Estimates for ideal, clean interfaces

According to surrogate r²SCAN+rVV10, P63/mmc Hf2S(0001) on C2/c GdNbO4(110) (remark: this method failed a lab check: work of separation) has a work of separation of 2.2 J/m².
At the surrogate r²SCAN+rVV10 level, cubic LuMg (100) on a tetragonal AgIn5Se8 (001) substrate (remark: this method failed a lab check: work of separation) shows a work of separation of 3 J/m².